Crystal & Space group & Case & Method & Remark & Result \\
\hline
amorphous Ge60Hf40 oxide & - & - & ML-r2SCAN+rVV10 & a learned potential made the glass & density 6.01 g/cm³ \\
Ca3V4Cu3P2O21 & P-1 & - & ML-DFT-r2SCAN & - & static permittivity 12.8 \\
P63/mmc MgMoN2(0001) on Pm-3m TlCl(110), fit 2 & - & - & ML-r2SCAN+rVV10 with HSE06 band edges & - & valence offset (film less substrate) 2.51 eV \\
Au$_{2}$Rb$_{3}$Br$_{11}$ & No. 14 & - & ML-DFT-HSE06 & - & estimated band gap 2.22 eV \\
(01-12) Cu$_{3}$Zn surface & No. 166 & - & ML-DFT-r2SCAN & - & work function 4.57 eV \\
Pd(001) on Al2O3(100) (β-gallia structure) & - & - & ML-r2SCAN+rVV10 & this method failed a lab check & work of separation 0.84 J/m² \\
GdYGa2O6 & Pmc21 & Y and Ga on each other's sites, charge: 0 & ML-DFT-r2SCAN & - & energy to exchange two nearby atoms 2.17 eV \\
W solute in Al at 400 K & - & - & ML-DFT-r2SCAN & - & free energy of segregation to grain boundaries -0.37 eV \\